Formula, Space group, System, Method, Remark, Result
Li₂MgBr₄, "Cmmm, #65", Tb_Li center, ML-r2SCAN with HSE06 band edges, further charges may be stable; 4f levels left out, (0/1+) thermodynamic transition level above the valence band edge 5.04 eV
La₂AlCr₁₆GeO₁₅, "Pmmm, #47", (114) face, ML-r²SCAN, -, r2SCAN Ead(H₂O) -0.95 eV